compound; functional; remark; hole barrier from the first layer into the second [eV]
junction between GaP₀.₁₈₇₅As₀.₈₁₂₅ and germanium, strained to GaAs (001); ML-HSE06+SOC; this method failed a lab check; -0.6
junction between InSb₀.₀₆₂₅As₀.₉₃₇₅ and InP₀.₅As₀.₅, strained to In₀.₈₇₅Al₀.₁₂₅As (001); ML-HSE06+SOC; this method failed a lab check; 0.3
In0.3125Ga0.6875As/Hg0.3125Cd0.6875S0.375Se0.625 on GaAs0.3125P0.6875(001); ML-HSE06+SOC; this method failed a lab check; 0.7
junction between Al₀.₀₆₂₅Ga₀.₉₃₇₅As₀.₁₈₇₅Sb₀.₈₁₂₅ and Ga₀.₇₅In₀.₂₅Sb, strained to MgSe (001); ML-HSE06+SOC; this method failed a lab check; -0.3
junction between In₀.₇₅Al₀.₁₂₅Ga₀.₁₂₅P and Zn₀.₈₇₅Hg₀.₁₂₅S, strained to GaAs (001); ML-HSE06+SOC; this method failed a lab check; 0.7
junction between In₀.₅Al₀.₁₈₇₅Ga₀.₃₁₂₅As and Al₀.₆₈₇₅Ga₀.₃₁₂₅As₀.₈₁₂₅Sb₀.₁₈₇₅, strained to In₀.₆₂₅Al₀.₃₇₅As (001); ML-HSE06+SOC; this method failed a lab check; -0.1
In0.125Al0.8125Ga0.0625As/AlAs0.875Sb0.125 on GaAs(001); ML-HSE06+SOC; this method failed a lab check; -0.1
In0.4375Al0.5625As/In0.8125Al0.1875As0.0625P0.9375 on GaAs(001); ML-HSE06+SOC; this method failed a lab check; 0.3